# Learned estimates of DFT results for real and hypothetical materials

[ML-HSE06+SOC] Ge/In0.3125Al0.6875As on InP(001) (remark: this method failed a lab check): band offset CBM(second layer) − CBM(first layer) = 0.6 eV
[ML-HSE06+SOC] junction between Ge₁₋ₓSnₓ (x = 0.125) and InₓAl₁₋ₓP (x = 0.5), strained to Si₀.₉₆₈₇₅Ge₀.₀₃₁₂₅ (001) (remark: this method failed a lab check): band offset CBM(second layer) − CBM(first layer) = 0.0 eV
[ML-HSE06+SOC] junction between InP₁₋ₓSbₓ (x = 0.0625) and HgₓZn₁₋ₓSe (x = 0.5), strained to InP (001) (remark: this method failed a lab check): band offset CBM(second layer) − CBM(first layer) = -0.5 eV
[ML-HSE06+SOC] junction between gallium phosphide and GaAs₁₋ₓSbₓ (x = 0.8125), strained to InP (001) (remark: this method failed a lab check): band offset CBM(second layer) − CBM(first layer) = 0.4 eV
[ML-HSE06+SOC] junction between In₀.₅₆₂₅Al₀.₂₅Ga₀.₁₈₇₅As and In₀.₆₈₇₅Al₀.₂₅Ga₀.₀₆₂₅As, strained to GaAs (001) (remark: this method failed a lab check): band offset CBM(second layer) − CBM(first layer) = -0.1 eV
[ML-HSE06+SOC] junction between In₀.₃₇₅Ga₀.₆₂₅As₀.₅P₀.₅ and In₀.₆₂₅Al₀.₂₅Ga₀.₁₂₅P, strained to In₀.₃₇₅Al₀.₆₂₅As (001) (remark: this method failed a lab check): band offset CBM(second layer) − CBM(first layer) = 0.4 eV
[ML-HSE06+SOC] junction between In₀.₂₅Ga₀.₇₅As₀.₆₈₇₅Sb₀.₃₁₂₅ and InₓAl₁₋ₓAs (x = 0.875), strained to In₀.₇₅Ga₀.₂₅As (001) (remark: this method failed a lab check): band offset CBM(second layer) − CBM(first layer) = -0.2 eV
[ML-HSE06+SOC] junction between ZnₓCd₁₋ₓSe (x = 0.875) and Al₀.₁₈₇₅Ga₀.₈₁₂₅As₀.₂₅P₀.₇₅, strained to GaAs (001) (remark: this method failed a lab check): band offset CBM(second layer) − CBM(first layer) = 0.2 eV
[ML-HSE06+SOC] junction between GaAs₁₋ₓSbₓ (x = 0.0625) and germanium, strained to In₀.₁₂₅Al₀.₈₇₅As (110) (remark: this method failed a lab check): band offset CBM(second layer) − CBM(first layer) = 0.0 eV
[ML-HSE06+SOC] InAs0.625P0.375/InAs on GaSb(110) (remark: this method failed a lab check): band offset CBM(second layer) − CBM(first layer) = -0.1 eV
[ML-HSE06+SOC] junction between indium phosphide and GaAs₁₋ₓPₓ (x = 0.5), strained to GaAs (001) (remark: this method failed a lab check): band offset CBM(second layer) − CBM(first layer) = 0.4 eV
[ML-HSE06+SOC] junction between In₀.₃₁₂₅Ga₀.₆₈₇₅As₀.₃₁₂₅Sb₀.₆₈₇₅ and InₓAl₁₋ₓSb (x = 0.25), strained to GaSb (001) (remark: this method failed a lab check): band offset CBM(second layer) − CBM(first layer) = 0.9 eV